crystal & symmetry & functional & ρλ along the worst axis [×10⁻¹⁶ Ω m²] \\
\hline
InSr$_{2}$Zn$_{2}$ & No. 127 & ML-r2SCAN & 21.5 \\
GeNi$_{6}$Sb$_{4}$Sr$_{2}$Zr$_{5}$ & No. 115 & ML-r2SCAN & 103 \\
Ag$_{3}$S$_{3}$Sr & No. 148 & ML-r2SCAN+rVV10 & 61 \\
Ru$_{5}$SnTa$_{4}$ & No. 13 & ML-r2SCAN & 38.4 \\
C$_{14}$Co$_{2}$GaPd$_{7}$Zr$_{14}$ & No. 166 & ML-r2SCAN & 87 \\
BaAg2InGa & Imm2 & ML-r2SCAN & 24.2 \\
Sr2Ni3Ga5 & Ibam & ML-r2SCAN & 26.5 \\
AlHf$_{5}$In$_{2}$ & No. 139 & ML-r2SCAN+rVV10 & 21.3 \\
La$_{4}$Pt$_{3}$Zn & No. 25 & ML-r2SCAN & 25.8 \\
AlGa$_{2}$PdY & No. 119 & ML-r2SCAN & 15.9 \\
C$_{6}$Cu$_{4}$Ga$_{3}$Sc$_{8}$Sn$_{3}$ & No. 15 & ML-r2SCAN & 88 \\
Hg$_{4}$NiPt & No. 12 & ML-r2SCAN & 19.0 \\
Sc6Co7Si6IrPd4Ru15 & P3m1 & ML-r2SCAN & 52 \\
Al$_{2}$FeMg$_{2}$Mn$_{12}$Nd & No. 10 & ML-r2SCAN & 55 \\
Al$_{2}$BaCd$_{10}$ & No. 69 & ML-r2SCAN & 24.2 \\
BSi$_{2}$Ti$_{6}$ & No. 189 & ML-r2SCAN & 42.7 \\
CuFeMnTe$_{3}$ & No. 11 & ML-r2SCAN+rVV10 & 164 \\
Cu$_{7}$Rh$_{5}$ & No. 12 & ML-r2SCAN & 17.6 \\
Mn3Co3Ga2 & Pmmm & ML-r2SCAN & 19.1 \\
Ni$_{2}$Zn$_{5}$Zr$_{4}$ & No. 10 & ML-r2SCAN & 23.7 \\
Fe$_{2}$LiPt & No. 1 & ML-r2SCAN & 22.5 \\
Cu$_{2}$In$_{2}$Mg & No. 59 & ML-r2SCAN & 17.1 \\
InPtRh & No. 6 & ML-r2SCAN & 18.5 \\
Ni$_{2}$Pd$_{3}$Sn$_{2}$ & No. 12 & ML-r2SCAN & 13.5 \\